Output of a DFT surrogate for materials that may not exist (not first-principles results)

Within ML-r2SCAN+rVV10 and HSE06, C8H10BaN4O6S2 (P-1) is found to have an ε_s of 5.14. Within ML-r2SCAN+U+rVV10, with HSE06's ε∞, FeVSeO7 (P-1, no. 2) is found to have an ε_s of 11.5. BaScHfSbTe6 (Pc, no. 7) was studied in ML-HSEsol, where its ε_s equals 28.4. Pr3Hf4BO14 (C2/m, no. 12) was studied in ML-r2SCAN, where its ε_s equals 22.2. Within ML-r2SCAN and HSE06, SrLu2Ga2W3O16 (Pmmn, no. 59) is found to have an ε_s of 22.2. HfTi2SnO8 (P43212) was studied in ML-r2SCAN and HSE06, where its ε_s equals 36.2. Lu2MgS4 (Fd-3m, no. 227) was studied in ML-r2SCAN, where its ε_s equals 11.7. Li2LaIO6 (R-3) was studied in ML-r2SCANh, where its ε_s equals 14.6. Within ML-r2SCAN, BaCaGe (Pnma, no. 62) is found to have an ε_s of 29.7. Within ML-r2SCAN, RbNaGeO3 (Pna21, no. 33) is found to have an ε_s of 7.4. Within ML-r2SCAN+U, with HSE06's ε∞, Ra4NiO5 (Pa-3, no. 205) is found to have an ε_s of 28.3. Within ML-r2SCANh, Ba2SmNbO6 (R-3, no. 148) is found to have an ε_s of 46.3.